Surrogate-model predictions for real and hypothetical materials (not calculations):

non-crystalline Si0.5Al0.44Zr0.06O1.78 by ML-r2SCAN+rVV10 (remark: a learned potential made the glass) => formation energy per atom -3.08 eV atom⁻¹
non-crystalline Si0.68P0.16B0.08Hf0.08O2.04 by ML-r2SCAN+rVV10 (remark: a learned potential made the glass) => formation energy per atom -2.87 eV atom⁻¹
amorphous Si76Pt24 oxynitride with 5% N by ML-r2SCAN+rVV10 (remark: a learned potential made the glass) => formation energy per atom -2.56 eV atom⁻¹
amorphous Ta62Si21La17 oxide by ML-r2SCAN+rVV10 (remark: a learned potential made the glass) => formation energy per atom -3.15 eV atom⁻¹
non-crystalline Si0.48C0.23N0.18F0.11 (2.603 g/cc) by ML-r2SCAN+rVV10 (remark: a learned potential made the glass) => formation energy per atom -0.55 eV atom⁻¹
non-crystalline Ge0.3Te0.27Se0.25Sb0.18 by ML-r2SCAN+rVV10 (remark: a learned potential made the glass) => formation energy per atom -0.03 eV atom⁻¹
a-Sn0.83Zr0.17 by ML-r2SCAN (remark: a learned potential made the glass) => formation energy per atom 0.05 eV atom⁻¹
non-crystalline La0.37Nb0.28Hf0.24Bi0.11O1.9 by ML-r2SCAN+rVV10 (remark: a learned potential made the glass) => formation energy per atom -3.30 eV atom⁻¹